1. P6/mmm MgB2(10-11)/R-3m CdCl2(0001): ML-r2SCAN+rVV10 (remark: this method failed a lab check) W_sep 0.3 J/m2
2. R-3m RbNdO2(0001)/Pca21 HfO2(100): ML-r2SCAN+rVV10 (remark: this method failed a lab check) W_sep 0.3 J/m2
3. Fm-3m NaI(110)/P4/nmm ZrSiS(001): ML-r2SCAN+rVV10 (remark: this method failed a lab check) W_sep 0.3 J/m2
4. I4/mmm Bi2O2Se(112)/P-6m2 WC(10-10), coincidence cell 3: ML-r2SCAN+rVV10 (remark: this method failed a lab check) W_sep 1.0 J/m2
5. I4/mmm Ca4Bi2O(001)/Fm-3m CdO(100): ML-r2SCAN+rVV10 (remark: this method failed a lab check) W_sep 1.1 J/m2
6. Fm-3m Ca(111)/P-3m1 CaI2(0001): ML-r2SCAN+rVV10 (remark: this method failed a lab check) W_sep 0.2 J/m2
7. Fm-3m KCl(110)/Ia-3 La2O3(110): ML-r2SCAN+rVV10 (remark: this method failed a lab check) W_sep 0.6 J/m2
8. R-3m Ge4As2Te7(0001)/Fm-3m Cs2ZrCl6(100): ML-r2SCAN+rVV10 (remark: this method failed a lab check) W_sep 0.2 J/m2
9. P63/mmc Ti(10-10)/P63/mmc InSe(0001): ML-r2SCAN+rVV10 (remark: this method failed a lab check) W_sep 2.5 J/m2
10. Fm-3m RbF(100)/Im-3m Cr(111): ML-r2SCAN+rVV10 (remark: this method failed a lab check) W_sep 0.9 J/m2
11. P42/mnm MnF2(100)/P4/nmm ThOSe(001): ML-r2SCAN+rVV10 (remark: this method failed a lab check) W_sep 0.6 J/m2
12. Im-3m Ta(110)/Pnnm FeSe2(010): ML-r2SCAN+rVV10 (remark: this method failed a lab check) W_sep 3.1 J/m2